Machine-learning estimates, not calculations

crystal  functional  remark  ideal work of separation [J m-2]
Ir (100) with a Ta2N (0001) overlayer  ML-estimated r²SCAN+rVV10  -  7.56
Pm-3n Mo3Ge(100) on P42/mnm SnO2(100)  ML-estimated r²SCAN+rVV10  this method failed a lab check: work of separation  2.59